Surrogate-model predictions

zinc-blende CdTe, beryllium atom occupying a cadmium site paired with a Sc_Cd substitution; surrogate HSE06; binding energy (positive if they attract) (Be_Cd(0) + Sc_Cd(+1) → Be_Cd–Sc_Cd(+1)) 0.05 eV
beta-Si3N4 (P63/m), C_N-Sn_Si pair; ML-estimated HSE06 (remark: shallow levels aren't counted); transition level above valence band (0/-1) 2.06 eV
β-Ga2O3, -1 state of Nb on the Ga site paired with a Ga vacancy; ML-predicted r2SCAN; long-range migration barrier 2.63 eV
m-HfO2, single Ta atom replacing Hf immediately neighbouring the Te-on-O substitution; estimated HSE06; binding energy with the Fermi level at the host's own trapped hole's level -1.75 eV
zinc-blende GaAs, F_As-Fe_Ga complex; ML-HSE06; binding energy evaluated at mid-gap 1.27 eV
sapphire (Al2O3), Mo on Al's site next to Zn on Al's site; estimated HSE06 (remark: shallow levels aren't counted); E(0/-1) − E_VBM 4.86 eV
zinc-blende GaP (F-43m), Mn on Ga's site next to Ti on Ga's site; ML-predicted HSE06; binding energy of the pair in charge state -1 0.21 eV
α-quartz SiO2, Lu substituting for Si and one H atom in an interstitial position on neighbouring sites; surrogate HSE06 (remark: shallow levels aren't counted); +2/+1 level relative to the VBM 0.01 eV
silicon, first-neighbour pair formed by Al on the Si sublattice and Ga substituting for Si; ML-estimated HSE06 (remark: shallow levels aren't counted); transition level above valence band (0/-1) 0.41 eV
4H-SiC, Be_Si-Te_C complex; ML-estimated HSE06; complex binding energy for total charge 0 3.5 eV
romarchite (SnO), interstitial C beside a Mg_Sn substitution; surrogate HSE06; binding energy, neutral complex from neutral partners 1.91 eV
wurtzite AlN (P63mc), S occupying one N site and one In atom in place of a host Al atom side by side; estimated HSE06 (remark: shallow levels aren't counted); (0/-1) level measured from the valence band maximum 5.5 eV
BN (F-43m), Li(B) diffusing via V(B) in charge state -5, zinc-blende; surrogate r2SCAN; migration barrier 3.11 eV
Si2N2O (Cmc21), Ta substituting for Si and C substituting for O on neighbouring sites; ML-estimated HSE06; binding energy of the +2 complex -0.43 eV
rutile SnO2 (P42/mnm), Ag on Sn's site next to Cu on Sn's site; ML-HSE06; binding energy (Fermi level at mid-gap) 0.76 eV
SiGe (F-43m), Al migration by the interstitial mechanism, ordered zinc-blende, charge -1; ML-HSE06; migration barrier 1.11 eV
germanium, Be at an interstitial site and B substituting for Ge side by side; ML-estimated HSE06; binding energy for B_Ge(-1) + Be_i(0) → B_Ge–Be_i(-1) 0.42 eV
InGaZnO4 (P2/m), Mg substituting for In paired with Si in place of one In atom, an ordered alloy; ML-HSE06; binding energy of the pair in charge state 0 0.43 eV
quartz-type GeO2, Sr-on-Ge substitution next to Ga at a site normally held by Ge; ML-estimated HSE06; energy released by the reaction Ga_Ge(-1) + Sr_Ge(-1) → Ga_Ge–Sr_Ge(-2) 0.06 eV
MgO (Fm-3m), Cl migration by the interstitial mechanism, rock-salt, charge +1; ML-r2SCAN; migration barrier 1.39 eV
monoclinic ZrO2, Cl on O's site next to S on O's site; ML-HSE06; equilibrium binding energy at the conduction band's bottom 0.46 eV
bixbyite Sc2O3, nearest-neighbour configuration of Sn on the Sc sublattice and a single H interstitial; ML-estimated HSE06; pair binding energy at total charge +2 -0.24 eV
hexagonal La2O3, single Sc atom replacing La adjacent to an interstitial F atom; ML-estimated HSE06; neutral-state association energy 0.35 eV
zinc-blende ZnS (F-43m), Zr on Zn's site next to interstitial Be; estimated HSE06; complex binding energy, Zr_Zn(0) + Be_i(0) → Zr_Zn–Be_i(0) 0.63 eV